Estimates for ideal, clean interfaces

- Ni₃S₂(101̄1)/Mo₂B(211) interface: surrogate r²SCAN+rVV10 interface separation energy 3.05 J m⁻²
- HgPo(110)/Cu₃Au(100) interface: surrogate r²SCAN+rVV10 interface separation energy 2.13 J m⁻²
- Pt₂Te₃(0001)/FeSn(0001) interface: surrogate r²SCAN+rVV10 interface separation energy 1.13 J m⁻²
- PbSe(110)/Ba₃In₂O₆(001) interface: surrogate r²SCAN+rVV10 interface separation energy 0.53 J m⁻²